trigonal Sr2Ca13Al2Sn3As16 [P-3m1] | ML-HSE06 | estimated smallest direct band-gap energy E_g,dir 0.90 eV
monoclinic C16H16BaO10S [C2] | ML-HSE06 | estimated smallest direct band-gap energy E_g,dir 4.60 eV
CuH28C22SO9 [P1] | ML-HSE06 | estimated smallest direct band-gap energy E_g,dir 3.77 eV
trigonal Na2RuF6 [P-3m1] | ML-HSE06 | estimated smallest direct band-gap energy E_g,dir 2.56 eV
MnSnP2S6 [R3] | ML-HSE06 | estimated smallest direct band-gap energy E_g,dir 2.47 eV
Na2CaGeS4 [Pc] | ML-r2SCAN | estimated smallest direct band-gap energy E_g,dir 3.25 eV
tetragonal ordered EuI1.2Cl0.8 [P4/n] | ML-HSE06 | estimated smallest direct band-gap energy E_g,dir 3.10 eV
orthorhombic Yb2ZrO5 [Cmcm] | ML-r2SCAN | estimated smallest direct band-gap energy E_g,dir 0.81 eV
orthorhombic BiInTiS5 [P2_12_12_1] | ML-r2SCAN+rVV10 | estimated smallest direct band-gap energy E_g,dir 1.04 eV
orthorhombic HgBeS2 [Pna2_1] | ML-HSE06 | estimated smallest direct band-gap energy E_g,dir 2.62 eV
HfV(PO4)3 [I4/m] | ML-HSE06 | estimated smallest direct band-gap energy E_g,dir 2.83 eV
orthorhombic MgCd2BeTe4 [Pmm2] | ML-r2SCAN+rVV10 | estimated smallest direct band-gap energy E_g,dir 2.00 eV